orthorhombic BiP5O14 [Pnma, orthorhombic]
functional: ML-r²SCAN
rigidity modulus: 30 GPa

F3SN [Pm-3m]
functional: ML-PBEsol
rigidity modulus: 16 GPa

Y8As4PSe3 [R-3m]
functional: ML-r²SCAN
rigidity modulus: 56 GPa

orthorhombic Ca2La4Ti18Rh3 [Cmce, orthorhombic]
functional: ML-r²SCAN
rigidity modulus: 29 GPa